GeSbTeSe glass (atomic ratio Ge:Sb:Te:Se = 48:4:10:38) | ML-r²SCAN with HSE06's shift (remark: a learned potential made the glass; this method failed a lab check) | predicted Tauc-plot optical bandgap: 0.6 eV
(10-1)-oriented Sc3AsS2 surface [C2/m] | ML-r²SCAN+rVV10 | work function Φ: 3.1 eV
LaNiAgZn2 [P4/nmm] | ML-r2SCAN | B_0: 85 GPa
ZrCo2Ge2 [I4/mmm], (001) surface | ML-RPBE | DFT-RPBE adsorption energy E_ads of H: -0.1 eV
PtAsP [P2_13], T/K = 300 | ML-r2SCAN | isotopically pure κ_ph: 48 W/mK
(10-1)-oriented CrNi12Ge3 surface [Cm] | ML-PBEsol | work function Φ: 4.7 eV
RuGe2Sb6 [P-1] | ML-r²SCAN+rVV10 | predicted band gap: 0.0 eV
Sr3Fe2ZrO8 [P-3m1] | ML-r²SCAN+U | electron effective mass m*: 6 mₑ
bilayer PbSe2 | ML-r²SCAN+rVV10 (remark: this method failed a lab check) | ideal work of separation: 0.34 J/m^2
LiWTaO6 [P312] | ML-r2SCAN | predicted band gap: 3.3 eV
orthorhombic La2TiO5(100)/orthorhombic Sb2S3(100) junction | ML-r²SCAN+rVV10 (remark: this method failed a lab check) | work of separation W_sep: 0.7 J/m^2
amorphous Ag18Ge10Zr51Se21 | ML-r²SCAN+rVV10 (remark: a learned potential made the glass) | density: 7.0 g/cc
CsLi11V2P2(PO4)4 [Imm2] | ML-r²SCAN+rVV10 | predicted band gap: 0.3 eV
YAlO3(100) with a Pt(111) overlayer | ML-r²SCAN+rVV10 with HSE06 band edges | n-type Schottky barrier: 4.1 eV
largely disordered PtHf on top of a-HfO2 | ML-r2SCAN (remark: a learned potential made the glass) | work of separation with slabs frozen at the interface geometry: 4.1 J/m^2
RhRu5 [P-62m] | ML-r2SCAN | predicted band gap: 0.0 eV
Ca2Ir4ZnGa3 [P-4m2] | ML-r2SCAN | predicted band gap: 0.0 eV
Ti6Fe7Y16 [Fm-3m] | ML-r2SCAN | formation energy: 0.1 eV atom⁻¹
SiTeSe glass (atomic ratio Si:Te:Se = 15:59:26) | ML-r²SCAN with HSE06's shift (remark: a learned potential made the glass; this method failed a lab check) | predicted Tauc-plot optical bandgap: 0.8 eV
a-SiO2/a-HfO2 interface with C–P oxide interlayer (cation ratio 75:25) | ML-r2SCAN (remark: a learned potential made the glass; this method failed a lab check; the HfO2 is largely crystalline) | shift in threshold voltage: -0.63 V
Re [P63/mmc], dilute S solute | ML-r2SCAN | heat of solution with respect to the pure elemental solute: 1.9 eV
Ga2AsP(110) with a TiPdGe overlayer | ML-r2SCAN | energy per unit interface area: 0.8 J/m^2
monolayer α-In2Se3 (octahedral In down) on IrTe2 | ML-r²SCAN+rVV10 with HSE06 band edges (remark: this method failed a lab check) | n-type Schottky barrier: -0.2 eV
C17H15N3OS [P-1] | ML-r²SCAN+rVV10 | effective hole mass: 10 mₑ